Estimated by a model fitted to DFT

Q: What does ML-r²SCAN+rVV10 give for the monoclinic Pt$_6$Si$_5$(001)/rhombohedral Sb$_2$Te$_2$Se(0001) interface (remark: this method failed a lab check: work of separation)?
A: The ideal work of separation is 1 J/m2.

Task: estimate the ML-r²SCAN+rVV10 result for the hexagonal WN(10$\bar{1}$0)/cubic ScPd$_3$(110) interface.
Answer: ideal work of separation 2.4 J/m2